Estimated by a model fitted to DFT

We ran ML-estimated r²SCAN+rVV10 on cubic Mo(110) grown on cubic LaPd3(111) and found that its work of separation W_sep is 3.37 J/m^2.
When rhombohedral Bi4Se3(0001) grown on cubic NiSi2(110) is calculated with ML-estimated r²SCAN+rVV10, the work of separation W_sep is 0.67 J/m^2.
When cubic PtSn2(110) grown on monoclinic BiO2(11-1) is calculated with ML-estimated r²SCAN+rVV10 (remark: this method failed a lab check: work of separation), the work of separation W_sep is 1.6 J/m^2.
We ran ML-estimated r²SCAN+rVV10 on tetragonal Ir3Si(101) grown on tetragonal W5Si3(101) and found that its work of separation W_sep is 4.89 J/m^2.
We ran ML-estimated r²SCAN+rVV10 on P63/mmc Os(0001) on P213 OsSi(100) (remark: this method failed a lab check: work of separation) and found that its work of separation W_sep is 5.08 J/m^2.
When cubic NdHg(100) grown on cubic TmAu(100) is calculated with ML-estimated r²SCAN+rVV10, the work of separation W_sep is 2.56 J/m^2.
When monoclinic Ta6S(001) grown on orthorhombic PtSi(101) is calculated with ML-estimated r²SCAN+rVV10, the work of separation W_sep is 4.64 J/m^2.
When tetragonal CuInTe2(001) grown on cubic SrTiO3(100) is calculated with ML-estimated r²SCAN+rVV10, the work of separation W_sep is 0.45 J/m^2.